Surrogate-model predictions

{"compound": "Ba(110)–Ga₂O₃(112̄0) (corundum type) interface", "method": "ML-estimated r²SCAN+rVV10", "remark": "this method failed a lab check: a work of adhesion's change between two substrates", "reversible work per unit area to separate the interface into two free surfaces [J m-2]": 2.05}
{"compound": "Sc(0001)–fluorite-type CaF₂(110) interface", "method": "ML-estimated r²SCAN+rVV10", "remark": "this method failed a lab check: a work of adhesion's change between two substrates", "reversible work per unit area to separate the interface into two free surfaces [J m-2]": 1.02}
{"compound": "PtCoO₂(0001) [R3̄m]/CdF₂(111) [Fm3̄m] interface", "method": "ML-estimated r²SCAN+rVV10", "remark": "this method failed a lab check: work of separation", "work per unit area to separate the interface into two free surfaces [J m-2]": 1.93}
{"compound": "I-4 Ni3P(110) on P63/mmc Cd(0001)", "method": "ML-estimated r²SCAN+rVV10", "work per unit area to separate the interface into two free surfaces [J m-2]": 1.73}
{"compound": "V(110)–B-type pentoxide-type Nb₂O₅(100) interface", "method": "ML-estimated r²SCAN+rVV10", "remark": "this method failed a lab check: a work of adhesion's change between two substrates", "reversible work per unit area to separate the interface into two free surfaces [J m-2]": 3.91}
{"compound": "HoHg(111) [Pm3̄m]/AgInSe₂(110) [I4̄2d] interface", "method": "ML-estimated r²SCAN+rVV10", "remark": "this method failed a lab check: work of separation", "work per unit area to separate the interface into two free surfaces [J m-2]": 2.3}
{"compound": "P6/mmm BaAg5(11-21) on Cmcm NiB(110)", "method": "ML-estimated r²SCAN+rVV10", "work per unit area to separate the interface into two free surfaces [J m-2]": 2.17}
{"compound": "Rb₂PtCl₆(111) [Fm3̄m]/LaOF(101) [P4/nmm] interface", "method": "ML-estimated r²SCAN+rVV10", "work per unit area to separate the interface into two free surfaces [J m-2]": 0.5}